Values estimated by a neural network for materials that may not exist (not simulated directly):

Task: estimate the ML-r2SCAN+rVV10 shifted to the HSE06 gap result for RuIF6 (P21, no. 4).
Answer: Abbe number 14.6

Q: What does ML-r2SCAN shifted to the HSE06 gap give for C6H16N2O7P2Zn (P-1)?
A: The Abbe number is 71.

Task: estimate the ML-r2SCAN shifted to the HSE06 gap result for KBrF2 (R-3m).
Answer: Abbe number 43.2

Task: estimate the ML-r2SCAN shifted to the HSE06 gap result for TlGdSe2 (P63/mmc, no. 194).
Answer: Abbe number 9.3

Q: What does ML-r2SCAN+rVV10 shifted to the HSE06 gap give for Cs2NpBr5H (I4mm, no. 107)?
A: The Abbe number is 26.2.

Q: What does ML-r2SCAN shifted to the HSE06 gap give for AcTh2SiP5 (I4/mcm, no. 140)?
A: The Abbe number is 9.7.

Q: What does ML-r2SCAN shifted to the HSE06 gap give for K2HPO4 (P21, no. 4)?
A: The Abbe number is 82.

Q: What does ML-r2SCAN+rVV10 shifted to the HSE06 gap give for C12H8MnSe6O5 (P-1, no. 2)?
A: The Abbe number is 11.6.

Task: estimate the ML-r2SCAN+rVV10 shifted to the HSE06 gap result for K2PHCl6 (P1).
Answer: Abbe number 29.2

Q: What does ML-r2SCAN shifted to the HSE06 gap give for K3TaU2O9 (P21/m, no. 11)?
A: The Abbe number is 29.5.

Task: estimate the ML-r2SCAN shifted to the HSE06 gap result for CaSnO3 (P2/m).
Answer: Abbe number 36.4

Q: What does ML-r2SCAN+rVV10 shifted to the HSE06 gap give for HgC4N3H5F2 (P21/m)?
A: The Abbe number is 32.7.

Task: estimate the ML-r2SCAN+rVV10 shifted to the HSE06 gap result for C8H5FO4 (P21/m, no. 11).
Answer: Abbe number 19.8

Task: estimate the ML-r2SCAN shifted to the HSE06 gap result for RbHg(SCN)3 (P21/m, no. 11).
Answer: Abbe number 14.3

Q: What does ML-r2SCAN shifted to the HSE06 gap give for Mg6HfSe8 (Pbam, no. 55)?
A: The Abbe number is 9.9.

Q: What does ML-r2SCAN shifted to the HSE06 gap give for Fr4K2AlGaF12 (Pma2, no. 28)?
A: The Abbe number is 92.